Predictions of a model fitted to DFT for materials that may not exist (not calculations):

| Formula | Space group | Theory | Static dielectric constant κ |
|---|---|---|---|
| Lu2O2Te | Amm2 | ML-r²SCAN | 19.4 |
| In2Ta2O7F2 | P-1 | ML-r²SCAN | 18.2 |
| BaMgBr4 | Pmc21 | ML-r2SCAN and r2SCAN+rVV10 | 8.7 |
| Mn<sub>4</sub>OF<sub>8</sub> | Cc, #9 | ML-r2SCAN+U and HSE06 | 7.1 |
| silver scandium gallium sulfide Ag<sub>2</sub>ScGaS<sub>4</sub> | I-4, #82 | ML-r²SCAN | 9.1 |
| cesium gold oxide Cs<sub>7</sub>Au<sub>5</sub>O<sub>2</sub> | Immm, #71 | ML-r²SCAN | 9.6 |
| Sm2Hf2O7 | Fd-3m | ML-r²SCAN | 31.1 |
| GdGa3O6 | Pna21 | ML-PBE0 | 15.4 |
| Ra<sub>3</sub>NiSb<sub>2</sub>O<sub>9</sub> | P6<sub>3</sub>/mmc, #194 | ML-r2SCAN+U and HSE06 | 16.5 |
| Gd(SeO<sub>4</sub>)(OH) | P2<sub>1</sub>/c, #14 | ML-r2SCAN and HSE06 | 9.2 |
| copper iron fluoride CuFeF<sub>6</sub> | P-1, #2 | ML-r2SCAN+U and HSE06 | 7.9 |
| Sb<sub>2</sub>SiS<sub>5</sub> | P2<sub>1</sub>, #4 | ML-r2SCAN+rVV10 and HSE06 | 15.1 |
| Na2C2O4N8·3H2O | C2 | ML-r²SCAN | 5.08 |
| KNb3S8 | Cmcm | ML-r²SCAN | 16.3 |
| Bi<sub>24</sub>O<sub>33</sub>(AsO<sub>4</sub>)<sub>2</sub> | R3m, #160 | ML-r²SCAN | 35.4 |
| ITe<sub>2</sub> | C2, #5 | ML-r2SCANh | 25.1 |
| Sr<sub>5</sub>Be<sub>3</sub>In<sub>2</sub>Te<sub>5</sub>S<sub>6</sub> | P-3m1, #164 | ML-r2SCAN and r2SCAN+rVV10 | 10.5 |
| Gd2MgHfO6 | Ibca | ML-r2SCANh | 15.6 |
| CaSiN2 | P21/c | ML-r²SCAN | 14.6 |
| Sr3GdScO6 | Fmm2 | ML-r2SCAN and HSE06 | 18.9 |
| SrCa<sub>2</sub>Br<sub>3</sub>Cl<sub>3</sub> | Pnma, #62 | ML-r2SCAN and r2SCAN+rVV10 | 8.0 |
| NaScV2O7 | C2 | ML-r²SCAN | 12.9 |
| CuHf2F11 | C2/c | ML-PBEsol+U | 10.0 |
| Sn2Ge2TeSeS2 | C2 | ML-HSEsol | 38.3 |
| AlSbO<sub>4</sub> (aluminium antimonate) | P2<sub>1</sub>/c, #14 | ML-r²SCAN | 11.0 |
| Ca2SiS4 | I4/mmm | ML-r2SCAN0 | 17.0 |
| Na<sub>15</sub>Mg<sub>4</sub>Al<sub>7</sub>Sn<sub>4</sub>O<sub>30</sub> | P1, #1 | ML-r²SCAN | 8.7 |
| RbH (rubidium hydride) | Cmcm, #63 | ML-r2SCAN and r2SCAN+rVV10 | 7.1 |
| CrN<sub>2</sub> (chromium dinitride) | P-6m2, #187 | ML-r²SCAN | 20.6 |
| NaAlO<sub>2</sub> (sodium metaaluminate) | P6<sub>3</sub>/mmc, #194 | ML-r²SCAN | 8.2 |
| potassium thallium copper fluoride KTlCu<sub>2</sub>F<sub>6</sub> | I422, #97 | ML-r2SCAN+U and HSE06 | 10.2 |
| Ba<sub>3</sub>BP<sub>3</sub> | Cmce, #64 | ML-r2SCAN and r2SCAN+rVV10 | 18.4 |